ML-r2SCAN+rVV10 gives BaSr4La2Lu2MgAs8 (P-1) a hydrostatic bulk modulus of 53 GPa.
ML-r2SCAN predicts that In3RuIr2 (P-3m1) has a hydrostatic bulk modulus of 195 GPa.
ML-r2SCAN predicts that CoLa2S (No. 63) has a hydrostatic bulk modulus of 62 GPa.
ML-r2SCAN predicts that V4Ca6BaO17 (No. 166) has a hydrostatic bulk modulus of 89 GPa.
ML-r2SCAN predicts that Al3Au4Sr2Ge (No. 1) has a hydrostatic bulk modulus of 77 GPa.
ML-r2SCAN gives In5La3O12 (No. 230) a hydrostatic bulk modulus of 131 GPa.
ML-r2SCAN+U gives Fe2GaO5Sc (No. 55) a hydrostatic bulk modulus of 179 GPa.
ML-r2SCAN gives ZrCu2Ge2 (I4/mmm) a hydrostatic bulk modulus of 133 GPa.
ML-r2SCAN gives Nb5In2N4 (Cmce) a hydrostatic bulk modulus of 182 GPa.
ML-r2SCAN predicts that Co5LaAs3 (No. 63) has a hydrostatic bulk modulus of 140 GPa.
ML-r2SCAN gives Pd3AmCu2 (No. 9) a hydrostatic bulk modulus of 128 GPa.
ML-r2SCAN predicts that V5Ta3N10 (No. 63) has a hydrostatic bulk modulus of 279 GPa.
ML-r2SCAN+rVV10 gives PtHfSe4 (No. 12) a hydrostatic bulk modulus of 28 GPa.
ML-r2SCAN gives Mg5SnCa4 (No. 123) a hydrostatic bulk modulus of 30 GPa.
ML-r2SCAN gives PbP7 (No. 14) a hydrostatic bulk modulus of 30 GPa.
ML-r2SCAN predicts that PdO4 (No. 10) has a hydrostatic bulk modulus of 36 GPa.